A fitted model's guesses for possibly hypothetical materials

Calculations on CaFeNi2Ge2 in P4mm with ML-DFT-r2SCAN yield a plasma energy in r2SCAN of 2.72 eV.

Calculations on the Rh (111)/Ti-terminated orthorhombic perovskite-type CaTiO3 (010) interface with ML-r2SCAN+rVV10 with HSE06 band edges yield an electron barrier of 0.82 eV.

With ML-r2SCAN+rVV10, we obtain for cubic Al (100) on top of orthorhombic Cu2GeTe3 (101) (remark: this method failed a lab check) a work of separation of 1.17 J/m².

With ML-r2SCAN+rVV10, we obtain for 40.8Al2O3–42.3TiO2–16.9HfO2 glass (mol%) (remark: a learned potential made the glass) a Young's modulus of 149 GPa.

With an ML model of an optimally tuned hybrid with spin-orbit coupling, we obtain for Cs3Ga3Si2S6O28 in P-1 an estimated band gap of 9.20 eV.

Calculations on the amorphous Tb2O3–Ge interface with ML-r2SCAN with hybrid band edges (remark: a learned potential made the glass; this method failed a lab check; 4f levels left out) yield an electron barrier of 2.35 eV.

With ML-r2SCAN with HSE06 band edges, we obtain for Ba vacancy in BaSnS3 in Pnma (in the growth that favours it most) (remark: further charges may be stable) a formation energy with Fermi level in mid gap of 1.55 eV.

With an ML model of the study of adsorption in HSE06+D4 (starting from r2SCAN's structures), we obtain for the (0001) surface plane of Ta2MnAl3 in P3m1 an adsorption energy of N by HSE06+D4 of -1.95 eV.

With ML-r2SCAN+rVV10 with HSE06 band edges, we obtain for Tl(0001) on Al2O3(100) (β-gallia structure) an electron barrier of 2.12 eV.

With ML-r2SCANh, we obtain for BeB12H12 in R-3 an estimated band gap of 6.47 eV.

Calculations on the (010) surface plane of CuLa4YO8 in Cmmm with ML-DFT-r2SCAN yield an ionization energy of 4.06 eV.

With ML-DFT (LDA), we obtain for Ca4Ti3PdN2 in C2/c a shear modulus of 30.9 GPa.

Calculations on YS2Ge2 in P-3m1 with ML-DFT-r2SCAN yield a shear modulus of 14.9 GPa.

With ML-DFT-r2SCAN, we obtain for LiCa2NpN4 in I4/mmm an estimated band gap of 0.47 eV.

Calculations on the junction between CaSnO3 and Ca0.5Pb0.5HfO3 grown on La0.5Y0.5ScO3(001) with an ML model of a dielectric-dependent hybrid + spin-orbit coupling (remark: this method failed a lab check) yield a hole barrier from the first layer into the second of -1.80 eV.

With ML-r2SCAN+rVV10 with HSE06 band edges, we obtain for monolayer BiOI contacted by 1T-TaSe2 (remark: this method failed a lab check) an electron barrier of 0.20 eV.

With ML-DFT-r2SCAN, we obtain for the (011) surface plane of copper(II) tantalate (CuTa2O6) in P21/c a surface energy of 1.05 J/m2.

With ML-r2SCAN+rVV10, we obtain for As21Sb20Se38Te21 glass (remark: a learned potential made the glass) a formation energy of -0.04 eV/atom.

Calculations on the (110) surface of LaNd2TaO7 in P213 (from the bulk band edges) with ML-DFT-r2SCAN (remark: 4f levels left out) yield an ionization energy of 5.57 eV.

With ML-r2SCAN+rVV10, we obtain for the (010) surface plane of In5As3S3 in Cm an ionization energy of 5.73 eV.

Calculations on amorphous Si19Sb11As8Se62 with ML-DFT-r2SCAN (remark: a learned potential made the glass) yield a static dielectric constant of 9.4.

Calculations on C2H6N8O4 in P-1 with ML-r2SCAN+rVV10 yield a hole mass of 8.7 m_e.

Calculations on a dilute Co solute in ruthenium metal (Ru) in P63/mmc with ML-DFT-r2SCAN yield a heat of solution from its element of 0.57 eV.

Calculations on Ga9As5Y5Se81 glass with ML-r2SCAN+rVV10 (remark: a learned potential made the glass) yield a density of 4.45 g/cm³.

Calculations on the junction between AlGaAs (Al fraction 0.6875) and InAlP (In fraction 0.25) grown on InP(001) with ML-HSE06 + spin-orbit coupling (remark: this method failed a lab check) yield a hole barrier from the first layer into the second of 0.36 eV.

Calculations on the CuAu (101)/rutile-type IrO2 (100) interface with ML-r2SCAN+rVV10 (remark: this method failed a lab check) yield a work of separation of 2.07 J/m².

Calculations on Ti(TeO3)2 in P21/c with ML-DFT-r2SCAN yield an estimated band gap of 3.10 eV.

Calculations on InAs0.1875P0.8125/GaAs0.75Sb0.25 on InP(001) with ML-HSE06 + spin-orbit coupling (remark: this method failed a lab check) yield a hole barrier from the first layer into the second of -0.61 eV.

With ML-HSE06 + spin-orbit coupling, we obtain for In0.1875Ga0.8125As0.75P0.25/In0.125Al0.875As on AlAs0.625P0.375(001) (remark: this method failed a lab check) an electron barrier from the first layer into the second of 0.02 eV.

With ML-r2SCAN with HSE06 band edges, we obtain for manganese substituting for tin (MnSn) in Ba2Sn in Pnma (in the growth that favours it most) (remark: further charges may be stable) a formation energy with Fermi level in mid gap of 0.71 eV.

With ML-DFT-r2SCAN, we obtain for the ZnSe (001)–Ir2Si interface an interface energy of 1.36 J/m².

Calculations on bilayer CuI(OH) with ML-r2SCAN+rVV10 (remark: this method failed a lab check) yield a work of separation of 0.347 J/m².